Approximate values from a learned model (not first-principles results):

With ML-HSE06 hybrid DFT, we obtain for monoclinic Li7Sm14Hf2V7N2O43 in Cm (remark: 4f levels left out) an estimated electronic band gap of 3.30 eV.

Calculations on orthorhombic CaTl2NpO8 in Cmmm with ML-HSE06 hybrid DFT yield an estimated electronic band gap of 2.19 eV.